Surrogate-model predictions

According to surrogate HSE06, a nearest-neighbor Ti_Hf–H_i pair in monoclinic HfO2 in No. 14 (remark: shallow levels aren't counted) has a (0/2-) defect level above the top of the valence band of 4.39 eV.